Estimated by a model fitted to DFT

Ba3V2O8 (0001) [R-3m]/SnSe2 (0001) [P-3m1]
functional: ML-r2SCAN+rVV10
work of separation per unit area: 0.29 J m-2

Mo2N (100) [I41/amd]/Co (10-10) [P63/mmc]
functional: ML-r2SCAN+rVV10
work of separation per unit area: 3.57 J m-2